Surrogate-model predictions

Calculations on Pnma CaTiO3(010) on I-42m Cu2ZnGeS4(001) with ML-predicted r2SCAN+rVV10 yield a separation work of 1 J/m².

Calculations on P6222 TaGe2(10-10) on Fm-3m Rb2Se(111) with ML-predicted r2SCAN+rVV10 (remark: this method failed a lab check: work of separation) yield a separation work of 0.9 J/m².

With ML-predicted r2SCAN+rVV10, we obtain for a cubic CoAl (110)/monoclinic ZnV$_{2}$O$_{6}$ (001) junction (remark: this method failed a lab check: work of separation) a separation work of 1.4 J/m².

With ML-predicted r2SCAN+rVV10, we obtain for a β-Ta$_{2}$N (0001)/cubic GaN (100) junction (remark: this method failed a lab check: work of separation) a separation work of 5.8 J/m².

Calculations on a CsCl-type TmTl (110)/CsCl-type NdHg (100) junction with ML-predicted r2SCAN+rVV10 yield a separation work of 1.9 J/m².

With ML-predicted r2SCAN+rVV10, we obtain for Tl(0001) on TiSi2(010) (C54 structure) (remark: this method has passed no lab check, and failed one on pairs that react) an ideal work of separation (W$_{sep}$) of 1.2 J/m².

With ML-predicted r2SCAN+rVV10, we obtain for Ce(001) on RuB2(110) (ruthenium diboride structure) (remark: this method has passed no lab check, and failed one on pairs that react) an ideal work of separation (W$_{sep}$) of 4 J/m².

Calculations on a cubic ThN (100)/cubic TmMg (100) junction with ML-predicted r2SCAN+rVV10 yield a separation work of 2.7 J/m².

Calculations on a hexagonal Pt$_{2}$Ge (10$\bar{1}$1)/orthorhombic SrSn (010) junction with ML-predicted r2SCAN+rVV10 yield a separation work of 2.1 J/m².

With ML-predicted r2SCAN+rVV10, we obtain for a cubic TaN (100)/cubic FeNi$_{3}$ (100) junction a separation work of 3.5 J/m².

With ML-predicted r2SCAN+rVV10, we obtain for I4/mcm Cr5B3(001) on Pm-3m YbIn(110) a separation work of 3.2 J/m².

With ML-predicted r2SCAN+rVV10, we obtain for P63mc MoN(10-10) on I-4 Cu2ZnSnSe4(100) (remark: this method failed a lab check: work of separation) a separation work of 1.7 J/m².